Calculated results with some random noise added

[approximate HSE06] monoclinic HfO2, La on Hf's site next to Y on Hf's site: binding energy of the complex formed via La_Hf(-1) + Y_Hf(-1) → La_Hf–Y_Hf(-2) = 0.08 eV